Values estimated by a neural network for possibly hypothetical materials (not simulated directly)

Y2Te3 (Cc), Te vacancy, in the growth that favours it most by ML-r²SCAN with HSE06 band edges (remark: further charges may be stable) → formation energy ΔEf with the Fermi level at the center of the bandgap 1.53 eV